Surrogate-model predictions

{"formula": "monoclinic ZrO2", "sg": "P21/c", "case": "Sr on Zr's site next to W on Zr's site", "xc": "estimated HSE06", "fixed-charge binding energy (q = 0) [eV]": 1.13}
{"formula": "rhombohedral LaAlO3", "case": "beryllium replacing an aluminum atom next to gallium substituting for lanthanum", "xc": "ML-predicted HSE06", "fixed-charge binding energy (q = -1) [eV]": 0.21}
{"formula": "monoclinic HfO2", "sg": "P21/c", "case": "substitutional Br on the O sublattice next to a N interstitial", "xc": "ML-estimated HSE06", "binding energy (positive if they attract) (Br_O(+1) + N_i(+2) → Br_O–N_i(+3)) [eV]": -0.18}
{"formula": "4H-SiC", "sg": "P63mc", "case": "Cr atom occupying a C site paired with N at a C site", "xc": "ML-estimated HSE06", "binding energy with pair and constituents neutral [eV]": 1.04}
{"formula": "silicon", "case": "Te on Si's site next to interstitial Fe", "xc": "estimated HSE06", "charge-conserving binding energy for Te_Si(0) + Fe_i(0) → Te_Si–Fe_i(0) [eV]": 0.43}
{"formula": "β-Ga2O3", "case": "Na_Ga substitutional defect in the first coordination shell of an extra Li atom between lattice sites", "xc": "ML-estimated HSE06", "equilibrium binding energy at the conduction band's bottom [eV]": 1.28}
{"formula": "wurtzite AlN", "case": "Ni interstitial adjacent to the V_Al defect", "xc": "ML-HSE06", "pair binding energy (v_Al(-1) + Ni_i(+1) → v_Al–Ni_i(0)) [eV]": 3.7}
{"formula": "bixbyite In2O3", "case": "nearest-neighbour configuration of Mg occupying one In site and the N_i defect", "xc": "ML-predicted HSE06", "fixed-charge binding energy (q = +1) [eV]": 1.6}